Formula  Symmetry  System  Theory  Remark  Result
a-Si$_{0.75}$Ba$_{0.13}$Al$_{0.12}$O$_{0.191}$N$_{1.08}$  -  -  ML-r2SCAN with HSE06's shift  a learned potential made the glass; this method failed a lab check  estimated Tauc gap energy E$_T$ 4.30 eV
monoclinic Hf$_2$Ir$_3$Zn$_2$  C2/m, monoclinic  zinc vacancy diffusion, path: the easiest  ML-r2SCAN on a learned potential's paths  -  activation energy for migration 0.94 eV
amorphous As33Ge38Te21Se8  -  -  ML-r2SCAN with HSE06's shift  a learned potential made the glass; this method failed a lab check  estimated Tauc gap energy E$_T$ 0.51 eV
triclinic Ca$_3$In$_2$F$_{12}$  P1, triclinic  -  ML-GW (G₀W₀@r2SCAN)  -  estimated bandgap 9.22 eV
orthorhombic Ni$_2$Ti$_3$O$_8$  Cmm2, orthorhombic  -  ML-HSE  without LO-TO splitting  highest Γ-point phonon frequency 773 cm^-1
a-Nb$_{77}$Sb$_{10}$S$_{13}$ (at.%)  -  -  ML-r2SCAN+rVV10  a learned potential made the glass  mass per unit volume 7.81 g/cm³
amorphous Zr53Nb35Hf12 oxide  -  -  ML-r2SCAN with HSE06's shift  a learned potential made the glass; this method failed a lab check  estimated Tauc gap energy E$_T$ 4.37 eV
hexagonal Pd$_3$Pb$_2$Sb (20$\bar{2}$1) surface  P6$_3$/mmc, hexagonal  -  ML-RPBE  -  ΔE$_{ads}$(OH) at the RPBE level 0.35 eV